Note: every value here is a machine-learned estimate of the named method's result; none was calculated or measured. Some random noise has been added.

We report the estimated HSE06 total binding energy (neutral cluster relative to all its separate neutral parts, positive if bound) for the Te3AlV cluster in diamond cubic elemental silicon as 9.5 eV.
For a complex of iron on a lattice site and lanthanum on a lattice site (Fe_Si–La_Si) in diamond cubic Si (Fd-3m, No. 227), the binding energy (positive if they attract) (between neutral defects) expected from estimated HSE06 is about 2.2 eV.
This section concerns a sodium–boron defect pair (Na_i–B_i) in zinc-blende Si0.5Ge0.5 (an ordered alloy), whose binding energy (positive if they attract) (between neutral defects) in estimated HSE06 is 1.1 eV.
Checked the estimated HSE06 binding energy (positive if they attract) (between neutral defects) for a defect pair of aluminum on a lattice site and palladium on a lattice site in diamond cubic silicon (Fd-3m, No. 227) and got about 0.6 eV.
In this work, the trapping energy (energy released when the neutral cluster binds one more neutral interstitial) for interstitial Zn added to the dopant-decorated vacancy Ga2V in diamond cubic Si (No. 227) at the estimated HSE06 level is 3.61 eV.
With estimated HSE06, the Eb (energy released on pairing) for neutral pair from neutral constituents for the Bi_Ge–Ca_Ge pair in α-germanium is 1.7 eV.
In estimated HSE06, the E$_b$ (neutral pair from neutral constituents, positive means attraction) associated with substitutional barium next to substitutional zinc in Si-I is 1.9 eV.
